crystal	symmetry	theory	conduction-band effective mass parallel to the ab plane [m_e]
CdFr2Rb2Sb2	R-3m, no. 166	ML-r2SCAN+rVV10	0.247
W2Rb3NaO8	P-3m1, no. 164	ML-r²SCAN	0.81
FeAl2Te4	I-42m	ML-r2SCAN+rVV10	1.96
Cd2AtCl3	P-3m1, no. 164	ML-r2SCAN+U+rVV10	0.29
Rb3KRu2O8	P-3m1	ML-r²SCAN	9.3
RbCsGeBr4	I4mm, no. 107	ML-r2SCAN+rVV10	0.159
InSrGeH	P3m1, no. 156	ML-r²SCAN	0.153
Tl3SbBr6	P42/m, no. 84	ML-r2SCAN+rVV10	0.64
Rb3EuGe2O7	P63/mmc	ML-r²SCAN	11.3
Ba3Al2(HPO3)6	R-3	ML-r²SCAN	1.64
IrScSr3O6	R-3c, no. 167	ML-r²SCAN	5.5
Be2SrSbP	I4mm, no. 107	ML-r²SCAN	0.276
Na2LiRhO2	P-42m	ML-r²SCAN	1.39
NaAlO2	I-42d	ML-r²SCAN	0.45
CuGaGd2O6	R-3c, no. 167	ML-r²SCAN	3.5
NiGd2O4	I4/mmm, no. 139	ML-r2SCAN+U	0.52
NbGdNaKO5	P4/nmm, no. 129	ML-r²SCAN	0.80
ScCoCa3O6	R-3c, no. 167	ML-r2SCAN+U	9.3
CsAlMo2O8	P-3m1	ML-r²SCAN	4.2
Cs3TlS2O6	P-3m1, no. 164	ML-r²SCAN	0.90
ordered Bi2Te1.5Se1.5	R3m, no. 160	ML-r2SCAN+rVV10	0.155
ThP2S6	P42/m, no. 84	ML-r2SCAN+rVV10	3.2
TeSc6O12	R-3, no. 148	ML-r2SCAN+U	2.78
In2GaCoSe4	I-4	ML-r2SCAN+rVV10	0.37
InHgLiF6	P42nm, no. 102	ML-r²SCAN	0.58
CaB2F8	R-3, no. 148	ML-r²SCAN	0.77
GeY6O12	R-3	ML-r2SCAN+U	5.8
Nb2Ca2O7	I-4c2, no. 120	ML-r²SCAN	0.51
Ra2SbI	R-3m, no. 166	ML-r2SCAN+rVV10	0.41
AgGaSe2	R-3m	ML-r²SCAN	0.215
BiK3Cs8O4	I4/mmm, no. 139	ML-r2SCAN+rVV10	0.38
Cs2CeI5Cl	I4mm	ML-r2SCAN+rVV10	36